These notes report only estimates from a machine-learned model of what the named methods would give, not calculations or measurements. Some random noise has been added.

ML-estimated r2SCAN dopant segregation energy (positive if the dopant prefers the semiconductor interior to every interface site) for Se on the Si sublattice located at the SiGe(110)/Ti2Pd3 (relaxed from COD 1522188) boundary (remark: an idealized interface): -1.8 eV.
The entry for a defect pair in tetragonal SrTiO3 with a single Ti interstitial next to a single Na interstitial (remark: all defects neutral) records the ML-estimated HSE06 defect-defect binding energy as 0.3 eV.
If you need the capture energy (drop in energy on adding one neutral interstitial to the neutral cluster) for the Sc interstitial trapped by a vacancy whose nearest neighbours include three S in silicon, ML-estimated HSE06 gives 3.0 eV.
For a defect pair in Ge (Fd-3m) with the Cr_i defect next to one vanadium atom in an interstitial position (remark: all defects neutral), the ML-estimated HSE06 defect-pair binding energy is 2.1 eV.
Next is the P_S substitutional defect with N substituting for S as its nearest neighbour in monolayer MoS2, where ML-estimated HSE06 puts the binding energy (energy released when two neutral defects form a neutral pair) at 1.1 eV.
Property: interfacial dopant segregation energy; system: the Hf/Si(001) heterointerface hosting the Ga-on-Si substitution (remark: an idealized interface); ML-estimated r2SCAN value: about -1.2 eV.
For the energy of segregation (dopant at the optimal interface site minus dopant in the semiconductor) of C on the Si sublattice at the boundary between Si(001) and a film of Hf4CuSi4 (remark: an idealized interface), ML-estimated r2SCAN yields -1.4 eV.
In this work, the separation energy per unit area (after relaxation, impurity kept on the side that minimizes the energy) for the Ni(001)-on-baddeleyite-type HfO2(001) interface carrying O at an areal density of 7.6 nm^-2 (remark: not checked against measurements) at the ML-estimated r2SCAN level is 1.0 J/m2.
For the Fe interstitial where V3Si meets Si(110) (remark: an idealized interface), the ML-estimated r2SCAN interfacial segregation energy is -2.4 eV.
In the case of the Cu3Au(111)/Al-ended Ti2AlN(0001) (211 MAX structure) interface after the addition of an amount of P equivalent to 0.62 ML (remark: not checked against measurements), the relaxed work of adhesion from ML-estimated r2SCAN is 1.4 J/m2.
Within the ML-estimated r2SCAN approximation, the segregation energy for a single Ge atom replacing Si at the YIn/Si(111) interface (remark: an idealized interface) takes the value -0.4 eV.
Our ML-estimated r2SCAN estimate of the interfacial dopant segregation energy for substitutional In at the interface between Rh and Ge(001) (remark: an idealized interface) is -1.0 eV.
